Estimates for ideal, clean interfaces

Task: estimate the ML-r2SCAN+rVV10 result for the Ni (100) (Fm$\bar{3}$m)/NdCd (100) (Pm$\bar{3}$m) interface.
Answer: work of separation 3.92 J/m²

Task: estimate the ML-r2SCAN+rVV10 result for F-43m BN(110) on F-43m ZnTe(110).
Answer: work of separation 0.27 J/m²

Task: estimate the ML-r2SCAN+rVV10 result for P6/mmm LaCu2(10-10) on I4/mcm CoSn2(101).
Answer: work of separation 2.25 J/m²

Q: What does ML-r2SCAN+rVV10 give for the YSi (001) (Cmcm)/SrF$_2$ (110) (Fm$\bar{3}$m) interface (remark: this method failed a lab check: work of separation)?
A: The work of separation is 0.92 J/m².

Task: estimate the ML-r2SCAN+rVV10 result for the ScGe (010) (Cmcm)/Cd (10$\bar{1}$0) (P6$_3$/mmc) interface.
Answer: work of separation 1.43 J/m²

Q: What does ML-r2SCAN+rVV10 give for the Mg (0001) (P6$_3$/mmc)/MoTe$_2$ (0001) (P6$_3$/mmc) interface (remark: this method failed a lab check: work of separation)?
A: The work of separation is 0.45 J/m².

Task: estimate the ML-r2SCAN+rVV10 result for the Na (110) (Im$\bar{3}$m)/MgH$_2$ (101) (P4$_2$/mnm) interface (remark: this method failed a lab check: work of separation).
Answer: work of separation 0.51 J/m²

Task: estimate the ML-r2SCAN+rVV10 result for the Hf (10$\bar{1}$0) (P6$_3$/mmc)/CoSn (10$\bar{1}$0) (P6/mmm) interface.
Answer: work of separation 3.86 J/m²

Q: What does ML-r2SCAN+rVV10 give for the Ti$_6$O (10$\bar{1}$0) (P$\bar{3}$1c)/Sr$_2$Ge (100) (Pnma) interface (remark: this method failed a lab check: work of separation)?
A: The work of separation is 1.79 J/m².

Q: What does ML-r2SCAN+rVV10 give for P63/mmc Co(10-10) on F-43m BP(111)B (remark: this method failed a lab check: work of separation)?
A: The work of separation is 2.65 J/m².

Q: What does ML-r2SCAN+rVV10 give for P63/mmc Hf2S(10-12) on Cmmm Nb5B6(010)?
A: The work of separation is 4.53 J/m².

Q: What does ML-r2SCAN+rVV10 give for the NbSe$_2$ (0001) (P6$_3$/mmc)/CuAlTe$_2$ (103) (I$\bar{4}$2d) interface (remark: this method failed a lab check: work of separation)?
A: The work of separation is 0.3 J/m².

Task: estimate the ML-r2SCAN+rVV10 result for I41/amd Mo2N(100) on Fm-3m PbSe(111) (remark: this method failed a lab check: work of separation).
Answer: work of separation 1 J/m²

Q: What does ML-r2SCAN+rVV10 give for the PtSn (10$\bar{1}$1) (P6$_3$/mmc)/PdTe (10$\bar{1}$0) (P6$_3$/mmc) interface?
A: The work of separation is 1.52 J/m².

Task: estimate the ML-r2SCAN+rVV10 result for Fm-3m CeO2(111) on R3m ZrCl2(0001).
Answer: work of separation 0.31 J/m²

Task: estimate the ML-r2SCAN+rVV10 result for the BaS$_3$ (100) (P$\bar{4}$2$_1$m)/SnO$_2$ (110) (P4$_2$/mnm) interface.
Answer: work of separation 1.39 J/m²